Machine-learning estimates, not calculations

ML-predicted HSE06 run on m-HfO2, Nb_Hf-C_Hf finished: binding energy (positive if they attract) (between neutral defects) = 0.4 eV
surrogate HSE06 run on h-BN, S_N-Al_B finished: binding energy (positive if they attract) (between neutral defects) = 1.35 eV
ML-HSE06 run on cubic Sc2O3 [No. 206], Ni_i-N_O (remark: shallow levels aren't counted) finished: transition level above valence band (+2/+1) = 1.47 eV
ML-estimated HSE06 run on alpha-quartz SiO2, Sc_Si-Ca_Si finished: binding energy (positive if they attract) (Ca_Si(0) + Sc_Si(-1) → Ca_Si–Sc_Si(-1)) = 1.36 eV
estimated HSE06 run on beta-Ga2O3, Mn_i-Na_Ga (remark: shallow levels aren't counted) finished: transition level below conduction band (+1/0) = 2.07 eV
ML-HSE06 run on 4H-SiC [P63mc], Al on C's site next to Be on C's site (remark: shallow levels aren't counted) finished: transition level above valence band (-2/-3) = 2.88 eV
ML-estimated HSE06 run on InGaZnO4 [No. 10], Be_i-V_In, ordered alloy phase finished: binding energy (positive if they attract) (v_In(-2) + Be_i(+2) → v_In–Be_i(0)) = 3.78 eV
ML-estimated HSE06 run on 3C-GaP, O_i-O_P finished: binding energy (positive if they attract) (O_P(-1) + O_i(0) → O_P–O_i(-1)) = 0.95 eV
ML-estimated HSE06 run on diamond cubic Si [No. 227], Cr_i-V_Si finished: binding energy (positive if they attract) (v_Si(-2) + Cr_i(+1) → v_Si–Cr_i(-1)) = 2.68 eV
ML-HSE06 run on cubic GaAs, V_As-Se_As finished: binding energy (positive if they attract) (between neutral defects) = 1.3 eV
ML-estimated HSE06 run on wurtzite AlN [P63mc], C on N's site next to interstitial N finished: binding energy (positive if they attract) (C_N(+1) + N_i(+1) → C_N–N_i(+2)) = 3.13 eV
ML-predicted r2SCAN run on α-quartz GeO2, diffusion of interstitial N, q=+1 finished: migration barrier = 1.37 eV
ML-estimated HSE06 run on wurtzite GaN, Sc_Ga-Hf_Ga finished: binding energy (positive if they attract) (Hf_Ga(+1) + Sc_Ga(0) → Hf_Ga–Sc_Ga(+1)) = 0.1 eV
ML-predicted HSE06 run on m-ZrO2, Na_Zr-C_O finished: binding energy (positive if they attract) (C_O(+3) + Na_Zr(-3) → C_O–Na_Zr(0)) = 2.82 eV
surrogate HSE06 run on sapphire (Al2O3), S_O-Al_O (remark: shallow levels aren't counted) finished: transition level above valence band (+7/+5) = 0.11 eV
ML-estimated r2SCAN run on ZnO [P63mc], He migration by the interstitial mechanism, wurtzite, charge +2 finished: migration barrier = 1.04 eV
ML-estimated r2SCAN run on bulk 2H-WS2, diffusion of interstitial Cl, q=-1 finished: migration barrier = 1.08 eV
surrogate HSE06 run on orthorhombic Si2N2O, diffusion of interstitial Mo, q=+1 finished: migration barrier = 0.54 eV
surrogate HSE06 run on zinc-blende ZnSe, diffusion of the S_Se-V_Se complex, q=0 finished: migration barrier = 2.28 eV
ML-HSE06 run on zinc-blende SiGe [No. 216], B_Si-Al_Ge, ordered alloy phase finished: binding energy (positive if they attract) (Al_Ge(-1) + B_Si(-1) → Al_Ge–B_Si(-2)) = -0.44 eV